Note: every value here is a machine-learned estimate of the named method's result; none was calculated or measured. Some random noise has been added.

The predicted binding energy of the complex (energy released on pairing) for neutral pair from neutral constituents for In_{Zn}-Br_{Te} in TeZn, using surrogate HSE06, is 0.46 eV.
When the (Sc_i–Au_i) defect complex in sinoite (Si2N2O) is treated with surrogate HSE06, the E_b (energy released on pairing) for neutral defects is 2.91 eV.
In surrogate HSE06, the binding energy (positive if they attract) (between neutral defects) associated with hafnium on the titanium site paired with the ruthenium interstitial in anatase (titanium dioxide) is 0.50 eV.
Property: E$_{bind}$ (> 0 is attractive) for neutral defects; system: a S atom occupying an As lattice site adjacent to a Cl atom occupying an As lattice site in cubic BAs; surrogate HSE06 value: 0.4 eV.
